{"formula": "Bi2O3(10-1)/Ba2ZrS4(001) stack", "xc": "ML-r²SCAN+rVV10 with HSE06 band edges", "valence band offset (Bi2O3 relative to Ba2ZrS4) [eV]": -0.41}
{"formula": "YCuS2(100)/ZnTe(100) stack, coincidence cell 2", "xc": "ML-r²SCAN+rVV10 with HSE06 band edges", "valence band offset (YCuS2 relative to ZnTe) [eV]": -1.24}